Surrogate-model predictions

{"formula": "hexagonal Ti2AlC(0001)/cubic InSb(110) junction", "xc": "ML-predicted r2SCAN+rVV10", "remark": "this method failed a lab check: work of separation", "work of separation [J/m^2]": 2.49}
{"formula": "tetragonal PdHg(110)/cubic AlSb(110) junction", "xc": "ML-predicted r2SCAN+rVV10", "remark": "this method failed a lab check: work of separation", "work of separation [J/m^2]": 1.22}
{"formula": "cubic PrH2(111)/hexagonal RhTe(10-11) junction", "xc": "ML-predicted r2SCAN+rVV10", "work of separation [J/m^2]": 2.12}
{"formula": "Cmcm SrSn(010) on Pm-3n V3Sb(110)", "xc": "ML-predicted r2SCAN+rVV10", "work of separation [J/m^2]": 1.89}
{"formula": "cubic V(110)/cubic Co2MnSi(110) junction", "xc": "ML-predicted r2SCAN+rVV10", "work of separation [J/m^2]": 5.29}
{"formula": "monoclinic NbAs2(20-1)/orthorhombic ZnAs(001) junction", "xc": "ML-predicted r2SCAN+rVV10", "remark": "this method failed a lab check: work of separation", "work of separation [J/m^2]": 1.2}
{"formula": "cubic Na2Te(110)/cubic AlSb(110) junction", "xc": "ML-predicted r2SCAN+rVV10", "work of separation [J/m^2]": 0.4}
{"formula": "Pm-3m TbHg(100) on C2/m TaSb2(10-1)", "xc": "ML-predicted r2SCAN+rVV10", "work of separation [J/m^2]": 2.48}